crystal  symmetry  system  functional  remark  result
RbKMnS3  P-1  neutral Rb vacancy, Rb-rich  ML-r2SCAN+rVV10  -  E_form 3.8 eV
melt-quenched amorphous In8Ge77Se15  -  -  ML-r2SCAN+rVV10  a learned potential made the glass  per-atom formation energy 0.1 eV atom⁻¹
Cu6AlTa7O22  R-3  -  ML-r2SCAN+U  without LO-TO splitting  top zone-centre optical mode 883 cm^-1
Sc4Ni2PdS9  P4/mmm  -  ML-DFT (r2SCAN)  -  average linear thermal expansivity at T = 300 K 10 10⁻⁶/K
interface between CuTe and ZnTe(001)  -  -  ML-DFT (r2SCAN)  -  interfacial energy σ 0.5 J/m2
Pm-3m RuAl(100) on P63mc CdS(11-20)  -  -  ML-r2SCAN+rVV10 with HSE06 band edges  this method failed a lab check  n-SBH 0.2 eV
melt-quenched amorphous 83In2O3·13Lu2O3·4Ga2O3  -  -  ML-r2SCAN+rVV10  a learned potential made the glass  elastic modulus 110 GPa
MgBe4S5  I-4  -  ML-r2SCAN, without spin-orbit coupling, over all directions  -  effective mass of electrons 0.4 m_0
amorphous Y31Sb30Te39  -  -  ML-r2SCAN with HSE06's shift  a learned potential made the glass; this method failed a lab check  estimated Tauc optical gap 1.3 eV
MgSc4Ta4Nb4O24  P1  -  ML-r2SCAN+U  -  mh 7 m_0
Nb3NiSi2  P42/mmc  (221) surface  an ML model of the study of adsorption in HSE06+D4 (starting from r2SCAN's structures)  -  oxygen adsorption energy E_ads at the HSE06-D4 level -2.4 eV
HgSr5V2O8(AsO4)2  P-1  -  ML-DFT (r2SCAN)  -  ε∞ 3.4
melt-quenched amorphous Ga15Ge52S33  -  -  ML-hybrid DFT (HSE06)  a learned potential made the glass  estimated bandgap without tail states 1.8 eV
YAgSn  P63mc  -  ML-PBEsol+SOC  -  resistivity ρ at 300 K 30 μΩ-cm
Sr3MoO6  C2/m  -  ML-DFT (r2SCAN)  -  modulus of rigidity (G) 38 GPa
IrBe2C2  P-3m1  -  ML-hybrid DFT (HSE06)  -  estimated band-gap energy 0.0 eV